{"formula": "VNb6Ge", "sg": "No. 139", "xc": "ML-r²SCAN", "localized surface plasmon resonance quality factor −ε1/ε2 at 633 nm": 0.2}
{"formula": "SrAu6Sb2", "sg": "C2/m", "xc": "ML-r²SCAN", "localized surface plasmon resonance quality factor −ε1/ε2 at 633 nm": 0.2}
{"formula": "GaMgCaSr", "sg": "No. 216", "xc": "ML-r²SCAN", "localized surface plasmon resonance quality factor −ε1/ε2 at 633 nm": 0.3}
{"formula": "Pd6Sc5Y", "sg": "No. 65", "xc": "ML-r²SCAN", "localized surface plasmon resonance quality factor −ε1/ε2 at 633 nm": 0.9}
{"formula": "Be2PdBa", "sg": "No. 63", "xc": "ML-r²SCAN", "localized surface plasmon resonance quality factor −ε1/ε2 at 633 nm": 0.6}
{"formula": "Au5Nb2Ca", "sg": "No. 147", "xc": "ML-r²SCAN", "localized surface plasmon resonance quality factor −ε1/ε2 at 633 nm": 0.1}
{"formula": "SrPdGe2Si", "sg": "I4mm", "xc": "ML-r²SCAN", "localized surface plasmon resonance quality factor −ε1/ε2 at 633 nm": 0.2}
{"formula": "La3Rh7Hf2", "sg": "R-3m", "xc": "ML-r²SCAN", "localized surface plasmon resonance quality factor −ε1/ε2 at 633 nm": 0.1}
{"formula": "Co3Se2", "sg": "No. 155", "xc": "ML-r²SCAN", "localized surface plasmon resonance quality factor −ε1/ε2 at 633 nm": 0.2}
{"formula": "Sr6CuIn5", "sg": "Cmmm", "xc": "ML-r²SCAN", "localized surface plasmon resonance quality factor −ε1/ε2 at 633 nm": 0.6}
{"formula": "Zn2PdIr2MgY3", "sg": "No. 38", "xc": "ML-r²SCAN", "localized surface plasmon resonance quality factor −ε1/ε2 at 633 nm": 0.3}
{"formula": "Zn4Pd2YSr", "sg": "No. 38", "xc": "ML-r²SCAN", "localized surface plasmon resonance quality factor −ε1/ε2 at 633 nm": 0.7}
{"formula": "Ga2Pd2SrBa", "sg": "No. 164", "xc": "ML-r²SCAN", "localized surface plasmon resonance quality factor −ε1/ε2 at 633 nm": 0.9}
{"formula": "Pd3NaO4", "sg": "No. 223", "xc": "ML-r²SCAN", "localized surface plasmon resonance quality factor −ε1/ε2 at 633 nm": 0.0}
{"formula": "GaNi3Sc4", "sg": "No. 229", "xc": "ML-r²SCAN", "localized surface plasmon resonance quality factor −ε1/ε2 at 633 nm": 0.0}
{"formula": "Ni2Al4Au3Ca2", "sg": "No. 65", "xc": "ML-r²SCAN", "localized surface plasmon resonance quality factor −ε1/ε2 at 633 nm": 0.8}
{"formula": "Pt8As2B", "sg": "No. 12", "xc": "ML-r²SCAN", "localized surface plasmon resonance quality factor −ε1/ε2 at 633 nm": 0.1}
{"formula": "NiBe2Ge", "sg": "No. 187", "xc": "ML-r²SCAN", "localized surface plasmon resonance quality factor −ε1/ε2 at 633 nm": 0.1}
{"formula": "Bi9Ti11Y3Sb3", "sg": "No. 123", "xc": "ML-r²SCAN", "localized surface plasmon resonance quality factor −ε1/ε2 at 633 nm": 0.0}
{"formula": "Ru4Ir4CuZnY", "sg": "No. 216", "xc": "ML-r²SCAN", "localized surface plasmon resonance quality factor −ε1/ε2 at 633 nm": 0.3}
{"formula": "Ta2Sn5Ni6", "sg": "R-3m", "xc": "ML-r²SCAN", "localized surface plasmon resonance quality factor −ε1/ε2 at 633 nm": 0.0}
{"formula": "V4GaSi2W4AuC4", "sg": "No. 6", "xc": "ML-r²SCAN", "localized surface plasmon resonance quality factor −ε1/ε2 at 633 nm": 0.0}
{"formula": "MgCuRh2", "sg": "No. 123", "xc": "ML-r²SCAN", "localized surface plasmon resonance quality factor −ε1/ε2 at 633 nm": 0.6}
{"formula": "Y6Se5S", "sg": "No. 12", "xc": "ML-r²SCAN", "localized surface plasmon resonance quality factor −ε1/ε2 at 633 nm": 1.2}